At the ML-HSE06 level, Hg₅Br₂ in C2/m, no. 12 shows a predicted band gap E_g of 0.12 eV.
According to ML-HSE06, HgZnSi₂As₃P (010) in Pc, no. 7 (from the bulk band edges) has an ionisation energy of 5.41 eV.
At the ML-r2SCAN level, an amorphous SiO₂/HfO₂ gate stack with 75% Dy–25% Nd oxide dipole layer (remark: a learned potential made the glass; this method failed a lab check; the HfO2 is largely crystalline) shows a threshold voltage shift of -0.440 V.
According to ML-HSE06, a neutral missing Sn atom (v_Sn) in RaAu₂SnS₄ in I222, no. 23 (under tin-rich conditions) has a formation energy E_f of 3.66 eV.
According to ML-HSE06, Na₄GeO₅ in I4, no. 79 has a predicted band gap E_g of 4.15 eV.
According to ML-r2SCAN, CeCuAsO₄ in Imma, no. 74 has an effective mass (holes) of 5.6 m_e.
According to ML-r²SCAN+rVV10 with HSE06 band edges, a film of hexagonal LaSeF(0001) on orthorhombic InPO₄(011) has a VBO (LaSeF relative to InPO₄) of 2.42 eV.
According to ML-r2SCAN, LiCu2AsS4 in I-42m has a shear elastic modulus of 27.1 GPa.
At the ML-PBEsol+SOC level, Y2Ir2Zn in P4/mbm shows a ρ(300 K) of 55 μΩ-cm.
According to ML-r²SCAN+rVV10, Cu(111) on TiSi2(010) (C54 structure) (remark: this method failed a lab check) has a reversible work per unit area to separate the interface into two free surfaces of 3.07 J m-2.
At the ML-r2SCAN level, ZrNbNi₆ in Pmm2, no. 25 shows a ρ(300 K) of 25.1 μΩ-cm.
According to ML-r²SCAN+D4, PtPS in P3, no. 143 (temperature: 300) has a direction-averaged phonon thermal conductivity of the isotopically pure crystal at room temperature from the Boltzmann transport equation with r2SCAN of 20.7 W/m-K.
According to ML-r²SCAN+rVV10, orthorhombic CsCuO(100)/hexagonal CdS(11-20) (remark: this method failed a lab check) has a work per unit area to separate the interface into two free surfaces of 0.57 J m-2.
According to ML-r2SCAN, CsZr₃O(PO₄)(P₂O₇)₂ in Cm, no. 8 has an effective mass of electrons of 10.2 m_e.
At the ML-r²SCAN+rVV10 level, BaAuGe₂ in Pmmn, no. 59 shows a bulk modulus B of 60 GPa.
According to ML-r²SCAN with HSE06's shift, amorphous As32Ge14Se54 (remark: a learned potential made the glass; this method failed a lab check) has a predicted Tauc bandgap E_g of 1.53 eV.